# Surrogate-model predictions for materials that may not exist (not first-principles results)

ML-DFT-r2SCAN predicts that Na dissolved in Ru at 650 K has a free energy of segregation to grain boundaries of -0.94 eV.
ML-r2SCAN+rVV10 predicts that As₂₃Cs₃GaIn₂₅Te₆ (P2₁) has a mean linear thermal expansion at 300 K of 6.7 ppm/K.
ML-r2SCAN+rVV10 gives pentamolybdenum trisilicide (110) on germanium selenide (001) (remark: this method failed a lab check) a work of separation of 2.10 J/m².
ML-DFT-r2SCAN predicts that Ta10Al6B (P-31m) has a formation energy of -0.35 eV per atom.
ML-r2SCAN+rVV10 predicts that amorphous Ge42Te32As26 (remark: a learned potential made the glass) has a formation energy of 0.09 eV/atom.
ML-r2SCAN+rVV10 gives AsBSi (Imm2) (temperature: 300) a mean lattice thermal conductivity with one isotope of each element at 300 K by the Boltzmann equation in r2SCAN of 126 W/(m K).
ML-DFT-r2SCAN predicts that YMnZn3Ag3 (C2/m) has a plasma frequency of 3.94 eV.
ML-DFT-r2SCAN gives Cd at infinite dilution in Mn (P4₁32) a heat of solution from its element of 0.57 eV.